Surrogate-model predictions

Si_Ga-As_Ga in β-gallium(III) oxide was studied in ML-HSE06 hybrid DFT (remark: shallow levels aren't counted), where its trap level Et − Ev (+/3+) equals 2.55 eV.
P_O-Lu_Sn in rutile tin dioxide was studied in surrogate HSE06 hybrid DFT, where its complex binding energy for neutral pair from neutral constituents (isolated defects minus complex) equals 1.89 eV.
N_i-P_O in m-hafnia was studied in ML-estimated HSE06 hybrid DFT (remark: shallow levels aren't counted), where its trap level Et − Ev (2+/4+) equals 2.25 eV.
H_i-Ga_Zr in ordered Hf0.5Zr0.5O2 in Pc, #7 (ordered alloy phase) was studied in ML-estimated HSE06 hybrid DFT, where its complex binding energy for neutral pair from neutral constituents (isolated defects minus complex) equals 4.98 eV.
Pd_Ge-Cr_Ge in germanium was studied in ML-predicted HSE06 hybrid DFT, where its complex binding energy for Cr_Ge^0 + Pd_Ge^- -> (Cr_Ge-Pd_Ge)^- (isolated defects minus complex) equals 0.48 eV.
F_i-Re_Si in silicon was studied in ML-predicted HSE06 hybrid DFT (remark: shallow levels aren't counted), where its trap depth Ec − Et (+/2+) equals 0.54 eV.
In_C-Ga_Si in 4H-silicon carbide was studied in ML-predicted HSE06 hybrid DFT (remark: shallow levels aren't counted), where its trap level Et − Ev (0/+) equals 0.98 eV.
An interstitial vanadium atom next to a C atom occupying a P lattice site in indium phosphide was studied in ML-HSE06 hybrid DFT, where its complex binding energy for C_P^- + vanadium_i^3+ -> (C_P-vanadium_i)^2+ (isolated defects minus complex) equals 1.4 eV.
Sr on W's site next to Sr on W's site in 2H-WSe2 in P63/mmc was studied in ML-estimated HSE06 hybrid DFT (remark: shallow levels aren't counted), where its trap level Et − Ev (-/0) equals 0.89 eV.
O_C-La_C in diamond (carbon) was studied in ML-estimated HSE06 hybrid DFT (remark: shallow levels aren't counted), where its trap level Et − Ev (-/0) equals 3.08 eV.
Cu_i-Cd_Mg in magnesium oxide was studied in ML-HSE06 hybrid DFT (remark: shallow levels aren't counted), where its trap level Et − Ev (-/0) equals 5.69 eV.
Within ML-predicted HSE06 hybrid DFT, Cr_i-Hf_Ti in rutile (titanium dioxide) is found to have a complex binding energy for Hf_Ti^0 + Cr_i^3+ + h⁺ -> (Hf_Ti-Cr_i)^4+ (isolated defects minus complex) of 0.04 eV.
P_In-Hf_In in IGZO in P2/m, #10 (ordered alloy phase) was studied in ML-predicted HSE06 hybrid DFT, where its complex binding energy for Hf_In^+ + P_In^0 -> (Hf_In-P_In)^+ (isolated defects minus complex) equals 0.35 eV.
Y_Al-Mn_Al in aluminum nitride was studied in ML-predicted HSE06 hybrid DFT, where its complex binding energy for neutral pair from neutral constituents (isolated defects minus complex) equals 0.21 eV.
As on O's site next to Li on Si's site in Si2N2O in Cmc21 was studied in ML-estimated HSE06 hybrid DFT (remark: shallow levels aren't counted), where its trap level Et − Ev (4-/3-) equals 4.98 eV.
Within ML-predicted HSE06 hybrid DFT, Hf_Zr-Cd_Zr in monoclinic zirconium dioxide is found to have a complex binding energy for Cd_Zr^+ + Hf_Zr^0 -> (Cd_Zr-Hf_Zr)^+ (isolated defects minus complex) of 0.03 eV.
Within surrogate HSE06 hybrid DFT, Cd_Si-Be_Si in low quartz (silica) is found to have a complex binding energy for Be_Si^0 + Cd_Si^- -> (Be_Si-Cd_Si)^- (isolated defects minus complex) of 2.13 eV.
Within surrogate HSE06 hybrid DFT, C on O's site next to S on O's site in HfSiO4 in I41/amd is found to have a complex binding energy for Fermi energy at mid-gap (isolated defects minus complex) of 1.25 eV.
P_Ge-F_Si in zinc-blende Si0.5Ge0.5 in F-43m, #216 (ordered alloy phase) was studied in ML-HSE06 hybrid DFT (remark: shallow levels aren't counted), where its trap level Et − Ev (-/0) equals 0.96 eV.
Within ML-predicted HSE06 hybrid DFT, P on S's site next to Si on W's site in 2H-WS2 in P63/mmc is found to have a complex binding energy for Fermi energy at the valence band edge (isolated defects minus complex) of 0.44 eV.
Within ML-estimated HSE06 hybrid DFT, Li_i-B_Si in beta-silicon nitride (remark: shallow levels aren't counted) is found to have a trap level Et − Ev (0/+) of 0.15 eV.
Within ML-HSE06 hybrid DFT, Cu on La's site next to interstitial H in hexagonal La2O3 in P-3m1 (remark: shallow levels aren't counted) is found to have a trap level Et − Ev (-/0) of 1.69 eV.
Fe_i-F_i in rutile germania was studied in surrogate HSE06 hybrid DFT (remark: shallow levels aren't counted), where its trap level Et − Ev (0/+) equals 2.47 eV.
Se_S-Li_Mo in molybdenite (molybdenum disulphide) in P6_3/mmc, #194 was studied in ML-estimated HSE06 hybrid DFT, where its complex binding energy for Li_Mo^3- + Se_S^0 -> (Li_Mo-Se_S)^3- (isolated defects minus complex) equals 0.01 eV.
Si hopping between interstitial positions in θ-aluminum oxide in C2/m, #12 (charge state +2) was studied in estimated HSE06 hybrid DFT, where its migration barrier equals 0.95 eV.
Ge on B's site next to Ge on B's site in h-BN in P63/mmc was studied in surrogate HSE06 hybrid DFT, where its complex binding energy for neutral pair from neutral constituents (isolated defects minus complex) equals 1.33 eV.
F on O's site next to interstitial H in Cu2O in Pn-3m was studied in surrogate HSE06 hybrid DFT, where its complex binding energy for F_O^+ + H_i^0 -> (F_O-H_i)^+ (isolated defects minus complex) equals 0.19 eV.
Within ML-estimated HSE06 hybrid DFT, Zn_Y-Si_O in C-type yttria is found to have a complex binding energy for Fermi energy at mid-gap (isolated defects minus complex) of 3.25 eV.
Ag hopping between interstitial positions in bixbyite indium(III) oxide in Ia-3, #206 (charge state +2) was studied in ML-estimated r2SCAN meta-GGA, where its migration barrier equals 0.77 eV.
B on Ga's site next to S on As's site in zinc-blende GaAs in F-43m was studied in ML-HSE06 hybrid DFT, where its complex binding energy for neutral pair from neutral constituents (isolated defects minus complex) equals -0.27 eV.
Within estimated HSE06 hybrid DFT, Cd on Ga's site next to W on Ga's site in wurtzite GaN in P63mc is found to have a complex binding energy for Fermi energy at the valence band edge (isolated defects minus complex) of 0.99 eV.
Within ML-HSE06 hybrid DFT, N on S's site next to O on S's site in zinc-blende ZnS in F-43m (remark: shallow levels aren't counted) is found to have a trap level Et − Ev (-/0) of 0.57 eV.